Output of a DFT surrogate for possibly hypothetical materials

Rb3BiSe3 in No. 59
functional: ML-DFT-r2SCAN
electronic contribution to the dielectric constant from r2SCAN: 4.04

TiPbO3 in R-3
functional: ML-r2SCAN and r2SCAN+rVV10
electronic contribution to the dielectric constant: 5.15

strontium indium oxide in No. 13
functional: ML-DFT-HSE06
electronic contribution to the dielectric constant: 3.78

TiCu2GeO6 in No. 84
functional: ML-DFT-r2SCAN
electronic contribution to the dielectric constant: 5.39

Be3SiO5 in No. 34
functional: ML-DFT-r2SCAN
electronic contribution to the dielectric constant: 2.81

Mg4Nb2WO12 in No. 148
functional: ML-DFT-HSE06
electronic contribution to the dielectric constant: 4.31

ZnMo2O7 in No. 2
functional: ML-DFT-HSE06
electronic contribution to the dielectric constant: 3.88

AgGaP2O7 in P21/c
functional: ML-DFT-r2SCAN
electronic contribution to the dielectric constant: 2.97

Mg3Mo2O9 in No. 11
functional: ML-DFT-r2SCAN
electronic contribution to the dielectric constant: 2.88

In2BP3O12 in No. 176
functional: ML-DFT-r2SCAN
electronic contribution to the dielectric constant: 2.68

MgSiAs2 in C222
functional: ML-DFT-r2SCAN
electronic contribution to the dielectric constant from r2SCAN: 8.8

CaAg2SnS4 in No. 121
functional: ML-DFT-HSE06
electronic contribution to the dielectric constant: 5.14